Estimates for ideal, clean interfaces

orthorhombic LaRh (010) on cubic Xe (110) was studied in ML-predicted r2SCAN+rVV10 (remark: this method failed a lab check: work of separation), where its work of separation equals 0.2 J/m².
rhombohedral LiPb (10-11) on tetragonal BaHI (001) was studied in ML-predicted r2SCAN+rVV10 (remark: this method failed a lab check: work of separation), where its work of separation equals 0.3 J/m².
Fm-3m HfB12(110) on Fm-3m Cu(110) was studied in ML-predicted r2SCAN+rVV10, where its work of separation equals 4.3 J/m².
Within ML-predicted r2SCAN+rVV10, a film of Pt (001) on N-terminated Ti3AlN (001) (remark: this method has passed no lab check, and failed one on pairs that react) is found to have a work of separation of 4.8 J/m².
Cu(001) on PbO(001) (litharge structure) was studied in ML-predicted r2SCAN+rVV10 (remark: this method failed a lab check: a work of adhesion's change between two substrates), where its work of separation equals 0.9 J/m².
tetragonal Ti2N (111) on hexagonal AuSn (10-10) was studied in ML-predicted r2SCAN+rVV10, where its work of separation equals 2.7 J/m².
hexagonal WB2 (0001) on tetragonal NbRu (111) was studied in ML-predicted r2SCAN+rVV10, where its work of separation equals 5.1 J/m².
Within ML-predicted r2SCAN+rVV10, a film of La (001) on MgTiO3 (10−14) (remark: this method failed a lab check: a work of adhesion's change between two substrates) is found to have a work of separation of 1.2 J/m².
Within ML-predicted r2SCAN+rVV10, tetragonal In (001) on cubic K2PdCl6 (110) (remark: this method failed a lab check: work of separation) is found to have a work of separation of 0.8 J/m².
Within ML-predicted r2SCAN+rVV10, cubic PrMg (100) on rhombohedral Ni3S2 (10-11) is found to have a work of separation of 3 J/m².
Within ML-predicted r2SCAN+rVV10, rhombohedral PtTe (0001) on tetragonal ScPO4 (100) (remark: this method failed a lab check: work of separation) is found to have a work of separation of 0.3 J/m².
a film of Ru (0001) on rutile-type TiO2 (100) was studied in ML-predicted r2SCAN+rVV10 (remark: this method failed a lab check: a work of adhesion's change between two substrates), where its work of separation equals 1.3 J/m².